Estimated by a model fitted to DFT

4H-SiC in P63mc, Cl on Si's site next to N on C's site
functional: estimated HSE
remark: shallow levels aren't counted
(2+/+) CTL below the CBM: 1.69 eV